Estimated by a model fitted to DFT

We ran estimated r2SCAN+rVV10 on the cubic FeNi₃(110)/tetragonal Ta₂Se(001) interface and found that its work of separation per unit area is 1.77 J m⁻².
When the L10 NbIr(110)/orthorhombic CuSbS₂(001) interface is calculated with estimated r2SCAN+rVV10 (remark: this method failed a lab check: work of separation), the work of separation per unit area is 2.81 J m⁻².
We ran estimated r2SCAN+rVV10 on Fm-3m CsH(110) on Fm-3m SrCl2(110) and found that its work of separation per unit area is 0.45 J m⁻².
When the hexagonal WS₂(0001)/tetragonal Sr₂ZnN₂(110) interface is calculated with estimated r2SCAN+rVV10, the work of separation per unit area is 0.5 J m⁻².
When the tetragonal BaTe₂(112)/cubic Ge(110) interface is calculated with estimated r2SCAN+rVV10, the work of separation per unit area is 0.98 J m⁻².
When I41/amd YSi2(101) on Pbcn CaNb2O6(100) is calculated with estimated r2SCAN+rVV10 (remark: this method failed a lab check: work of separation), the work of separation per unit area is 1.28 J m⁻².
We ran estimated r2SCAN+rVV10 on an Ag(001)/Na₂O(110) (antifluorite type) stack (remark: this method failed a lab check: a work of adhesion's change between two substrates) and found that its interface separation energy is 0.95 J m⁻².
We ran estimated r2SCAN+rVV10 on the tetragonal Zn₃P₂(100)/cubic K₂Se(110) interface and found that its work of separation per unit area is 0.78 J m⁻².
When Pnma LaInO3(110) on Pna21 MgGeN2(010) is calculated with estimated r2SCAN+rVV10, the work of separation per unit area is 2.11 J m⁻².
When the rock-salt TbAs(100)/hexagonal Hf(0001) interface is calculated with estimated r2SCAN+rVV10, the work of separation per unit area is 2.48 J m⁻².
We ran estimated r2SCAN+rVV10 on the cubic NiMnSb(111)/cubic K₂Pt(110) interface (remark: this method failed a lab check: work of separation) and found that its work of separation per unit area is 1.54 J m⁻².
We ran estimated r2SCAN+rVV10 on Mg(0001) on B-ended NbB2(0001) (aluminium diboride structure) (remark: this method has passed no lab check, and failed one on pairs that react) and found that its interface separation energy is 3.06 J m⁻².
We ran estimated r2SCAN+rVV10 on the orthorhombic AuSn₄(110)/hexagonal Mo₂GaC(10-12) interface and found that its work of separation per unit area is 1.94 J m⁻².
We ran estimated r2SCAN+rVV10 on P63/mcm Y5Si3(0001) on R-3c Al2O3(0001) (remark: this method failed a lab check: work of separation) and found that its work of separation per unit area is 2.7 J m⁻².
We ran estimated r2SCAN+rVV10 on the tetragonal FePt(100)/tetragonal TaAs(103) interface and found that its work of separation per unit area is 3.15 J m⁻².
When the Td-TaIrTe₄(001)/cubic Cs₂PbCl₆(111) interface is calculated with estimated r2SCAN+rVV10 (remark: this method failed a lab check: work of separation), the work of separation per unit area is 0.26 J m⁻².
We ran estimated r2SCAN+rVV10 on the cubic Li₃Sb(110)/orthorhombic BaTiO₃(010) interface and found that its work of separation per unit area is 1.03 J m⁻².
When the hexagonal Zr(10-11)/B2 TiTc(111) interface is calculated with estimated r2SCAN+rVV10, the work of separation per unit area is 4.56 J m⁻².
When a La(001)/Ta₂C(01−11) (anti-CdI2 type) stack is calculated with estimated r2SCAN+rVV10 (remark: this method has passed no lab check, and failed one on pairs that react), the interface separation energy is 2.55 J m⁻².
When the half-Heusler HoNiSb(110)/monoclinic ZrS₃(001) interface is calculated with estimated r2SCAN+rVV10, the work of separation per unit area is 1.24 J m⁻².
When the rhombohedral Bi₄Se₃(0001)/Mn5Si3-type Y₅Si₃(0001) interface is calculated with estimated r2SCAN+rVV10, the work of separation per unit area is 2.63 J m⁻².
We ran estimated r2SCAN+rVV10 on the orthorhombic Gd₃NbO₇(010)/orthorhombic perovskite NaMgF₃(101) interface and found that its work of separation per unit area is 1.16 J m⁻².
We ran estimated r2SCAN+rVV10 on the hexagonal NbSe₂(0001)/tetragonal MoO₂(001) interface and found that its work of separation per unit area is 1.08 J m⁻².
We ran estimated r2SCAN+rVV10 on P42/mnm RuO2(110) on I-42d CuBSe2(101) (remark: this method failed a lab check: work of separation) and found that its work of separation per unit area is 0.96 J m⁻².